Surrogate-model predictions

surrogate r²SCAN+rVV10 gives Fm-3m Pt(100) on Fm-3m LiBr(100) (remark: this method failed a lab check: work of separation) a W_sep of 0.75 J m-2.

surrogate r²SCAN+rVV10 gives TiAl(101)/SrCu2O2(100) (remark: this method failed a lab check: work of separation) a W_sep of 2.05 J m-2.

surrogate r²SCAN+rVV10 predicts that Ag(100)/AcH2(111) has a W_sep of 1.59 J m-2.

surrogate r²SCAN+rVV10 predicts that Pt3Ge2(100)/Ta2Si(211) has a W_sep of 4.07 J m-2.

surrogate r²SCAN+rVV10 gives δ-NbN(100)/TaB2(0001) a W_sep of 3.17 J m-2.

surrogate r²SCAN+rVV10 gives Mo3Si(100)/Cs2TeBr6(100) (remark: this method failed a lab check: work of separation) a W_sep of 0.57 J m-2.

surrogate r²SCAN+rVV10 gives SrRuO3(010)/PrOCl(001) (remark: this method failed a lab check: work of separation) a W_sep of 0.89 J m-2.

surrogate r²SCAN+rVV10 gives Ta2Te3(20-1)/tetragonal HfO2(100) (remark: this method failed a lab check: work of separation) a W_sep of 0.4 J m-2.

surrogate r²SCAN+rVV10 gives Nb2GaC(0001)/Ag2BaSnS4(010) (remark: this method failed a lab check: work of separation) a W_sep of 2.94 J m-2.

surrogate r²SCAN+rVV10 gives AuSn(10-11)/Pd2Si(0001) a W_sep of 2.08 J m-2.

surrogate r²SCAN+rVV10 gives Pm-3m CsBr(110) on Fm-3m SrF2(110) a W_sep of 0.67 J m-2.

surrogate r²SCAN+rVV10 gives the Ag(001)/Al2O3(11−20) (corundum structure) interface (remark: this method failed a lab check: a work of adhesion's change between two substrates) a W_sep of 0.85 J m-2.

surrogate r²SCAN+rVV10 gives P42/nmc HfO2(100) on Imma BaPbO3(001) a W_sep of 2.13 J m-2.

surrogate r²SCAN+rVV10 gives Ca4As2O(001)/YOF(0001) a W_sep of 0.47 J m-2.

surrogate r²SCAN+rVV10 gives β-W(111)/Ti3InN(111) a W_sep of 4.64 J m-2.

surrogate r²SCAN+rVV10 gives InS(100)/RaF2(111) a W_sep of 0.89 J m-2.

surrogate r²SCAN+rVV10 predicts that Ag(001) on TaSi2(10−11) (C40 structure) (remark: this method has passed no lab check, and failed one on pairs that react) has a W_sep of 2.26 J m-2.

surrogate r²SCAN+rVV10 gives Pt(100)/SnSe(111) (Cmcm) (remark: this method failed a lab check: work of separation) a W_sep of 2.29 J m-2.

surrogate r²SCAN+rVV10 predicts that CoSi(111)/Cu2GeTe3(101) has a W_sep of 2.18 J m-2.

surrogate r²SCAN+rVV10 predicts that the Re(0001)/V2O5(001) (shcherbinaite structure) interface (remark: this method failed a lab check: a work of adhesion's change between two substrates) has a W_sep of 1.5 J m-2.

surrogate r²SCAN+rVV10 predicts that PdCoO2(0001)/BiF3(101) (remark: this method failed a lab check: work of separation) has a W_sep of 1.34 J m-2.

surrogate r²SCAN+rVV10 gives ScAlO3(001)/ZrS3(001) a W_sep of 0.41 J m-2.

surrogate r²SCAN+rVV10 gives Rh(110)/Ni3Sn4(20-1) a W_sep of 3.87 J m-2.

surrogate r²SCAN+rVV10 predicts that Cu(111)/Sc2O2S(0001) (remark: this method failed a lab check: work of separation) has a W_sep of 0.86 J m-2.